| Compound | Symmetry | System | Theory | Result |
|---|---|---|---|---|
| CuSSeCl | P21/c | (001) surface | an ML model of the study of adsorption in HSE06+D4 (starting from r2SCAN+rVV10's structures) | CO adsorption energy (HSE06+D4) -0.22 eV |
| Ni21U2B6 | Fm-3m, #225 | (311) surface | ML-RPBE | adsorption energy of atomic hydrogen at the GGA-RPBE level -0.60 eV |
| W2In2O5 | C2/m, #12 | (100) surface | ML-RPBE | adsorption energy of atomic hydrogen at the GGA-RPBE level 0.38 eV |
| Sc8FeAg2 | C2/m | (10-1) surface | ML-RPBE | ΔE_ads(OH) at the RPBE level -2.40 eV |
| RhPd2Al3 | P-3m1 | (01-11) surface | an ML model of the study of adsorption in HSE06 (starting from r2SCAN's structures) | NH2 adsorption energy (HSE06) -0.45 eV |
| Cd3Li2O4 | R-3m, #166 | (0001) surface | ML-RPBE | ΔE_ads(OH) at the RPBE level 1.75 eV |
| Ga3Mn2Ca3Si7 | P3_121, #152 | (10-12) surface | ML-RPBE | adsorption energy of atomic carbon at the GGA-RPBE level 2.57 eV |
| Ir2BaGeB | I4mm, #107 | (110) surface | ML-r²SCAN | r²SCAN ΔE_ads(H) -0.76 eV |
| Sn2CdMgP4 | I-4, #82 | (100) surface | an ML model of the study of adsorption in HSE06+D4 (starting from r2SCAN's structures) | CO adsorption energy (HSE06+D4) -0.62 eV |
| Ru4Mn | I4/m, #87 | (121) surface | ML-RPBE | adsorption energy of atomic hydrogen at the GGA-RPBE level -0.50 eV |
| Mn2Pt3Ni2 | Cmmm, #65 | (021) surface | ML-RPBE | adsorption energy of atomic carbon at the GGA-RPBE level 2.08 eV |
| CuPd12NiSc8As12 | Pm-3m, #221 | (110) surface | an ML model of the study of adsorption in HSE06+D4 (starting from r2SCAN's structures) | CH3 adsorption energy (HSE06+D4) 0.19 eV |
| Hf6Ba2O13 | C2/m, #12 | (20-1) surface | an ML model of the study of adsorption in HSE06 (starting from r2SCAN's structures) | HSE06 ΔE_ads(F) -2.70 eV |
| Pt3Ca4 | R-3c, #167 | (21-31) surface | ML-r²SCAN | r²SCAN ΔE_ads(O) -1.70 eV |
| ZnBiAs | P1 | (10-1) surface | ML-r²SCAN | r²SCAN ΔE_ads(S) -0.57 eV |
| Rh2PdNiGa4 | P4/mmm, #123 | (104) surface | ML-RPBE | adsorption energy of atomic oxygen at the GGA-RPBE level 0.58 eV |